Estimated by a model fitted to DFT

compound  functional  remark  W_sep [J/m²]
film of strontium(111) on lanthanum indate (010)  ML-estimated r2SCAN+rVV10  this method failed a lab check: a work of adhesion's change between two substrates  3.12
holmium monotelluride (100) [Fm-3m]/indium oxyfluoride (011) [Fddd] interface  ML-estimated r2SCAN+rVV10  this method failed a lab check: work of separation  1.79
Ag3Sn(001) [Pmmn]/barium magnesium niobate (0001) [P-3m1] interface  ML-estimated r2SCAN+rVV10  this method failed a lab check: work of separation  1.01
scandium antimonide (100) [Fm-3m]/Mo2GaC(10-12) [P6_3/mmc] interface  ML-estimated r2SCAN+rVV10  -  1.83
Fm-3m LuS(100) on I-4m2 KGa3(112)  ML-estimated r2SCAN+rVV10  this method failed a lab check: work of separation  1.15
film of chromium(110) on gallium nitride (10−10)  ML-estimated r2SCAN+rVV10  this method failed its lab check  2.98
Ir(111) on MoO2(100) (tugarinovite structure)  ML-estimated r2SCAN+rVV10  this method has passed no lab check, and failed one on pairs that react  1.83
thorium monophosphide (100) [Fm-3m]/PdHg(110) [P4/mmm] interface  ML-estimated r2SCAN+rVV10  -  1.77
P-6m2 WN(10-10) on Pnma SrHfO3(001)  ML-estimated r2SCAN+rVV10  this method failed a lab check: work of separation  1.4
CuAu(101) on Al2O3(11−20) (corundum structure)  ML-estimated r2SCAN+rVV10  this method failed a lab check: a work of adhesion's change between two substrates  1.23
Ru2B3(10-11) [P6_3/mmc]/platinum(111) [Fm-3m] interface  ML-estimated r2SCAN+rVV10  -  4.56
chromium(110) [Im-3m]/technetium(0001) [P6_3/mmc] interface  ML-estimated r2SCAN+rVV10  -  5.23
film of cerium(001) on Nb-terminated Nb2AlC(0001)  ML-estimated r2SCAN+rVV10  this method has passed no lab check, and failed one on pairs that react  3.39
film of Pt3Sn(111) on N-terminated molybdenum mononitride (11−20)  ML-estimated r2SCAN+rVV10  this method has passed no lab check, and failed one on pairs that react  1.36
R-3m HgIn(11-20) on F-43m GaAs(100)  ML-estimated r2SCAN+rVV10  this method failed a lab check: work of separation  1.27
Pm-3m VIr3(100) on Fm-3m CaO(100)  ML-estimated r2SCAN+rVV10  this method failed a lab check: work of separation  1.42